Surrogate-model predictions

## PbS(100) [Fm-3m] grown on Ge2As2Te5(0001) [P-3m1]
surrogate r2SCAN+rVV10 results
work of separation: 0.34 J/m²

## Pm-3m CuAu3(100) on Pm-3m HfIr3(110)
surrogate r2SCAN+rVV10 results
work of separation: 3.98 J/m²

## Ca(001) on B-ended HfB2(0001) (aluminium diboride structure)
surrogate r2SCAN+rVV10 results
remark: this method has passed no lab check, and failed one on pairs that react
work of separation: 3.6 J/m²

## BaTiO3(110) [P4mm] grown on AgIn5Se8(001) [P-42m]
surrogate r2SCAN+rVV10 results
work of separation: 0.42 J/m²

## Ti3B4(001) [Immm] grown on MoO2(001) [P42/mnm]
surrogate r2SCAN+rVV10 results
work of separation: 3.61 J/m²

## R-3c LaAlO3(11-20) on Pnma LaCrO3(100)
surrogate r2SCAN+rVV10 results
work of separation: 3.58 J/m²

## Cr3Si(100) [Pm-3n] grown on Bi2Ir2O7(100) [Fd-3m]
surrogate r2SCAN+rVV10 results
work of separation: 3.54 J/m²

## Li(110) [Im-3m] grown on SrS(100) [Fm-3m]
surrogate r2SCAN+rVV10 results
remark: this method failed a lab check: work of separation
work of separation: 0.49 J/m²

## NdSe(100) [Fm-3m] grown on Ti4O5(100) [I4/m]
surrogate r2SCAN+rVV10 results
work of separation: 1.74 J/m²

## P4/mbm Mo3B2(110) on P63/mmc La(0001)
surrogate r2SCAN+rVV10 results
work of separation: 3.4 J/m²

## Fd-3m Si(100) on P4/nmm CaHI(001)
surrogate r2SCAN+rVV10 results
work of separation: 0.28 J/m²

## CaSnO3(100) [Pnma] grown on NaLuS2(10-14) [R-3m]
surrogate r2SCAN+rVV10 results
work of separation: 1.1 J/m²

## Fm-3m Cu(111) on P-6m2 GaSe(0001)
surrogate r2SCAN+rVV10 results
remark: this method failed a lab check: work of separation
work of separation: 0.61 J/m²

## I-42d CuBSe2(101) on P4/nmm WO3(001)
surrogate r2SCAN+rVV10 results
work of separation: 0.64 J/m²

## ThGe(100) [Fm-3m] grown on Nb3Te(100) [Pm-3n]
surrogate r2SCAN+rVV10 results
work of separation: 2.52 J/m²

## Pnma GeSe(001) on R3c BiFeO3(11-20)
surrogate r2SCAN+rVV10 results
work of separation: 0.62 J/m²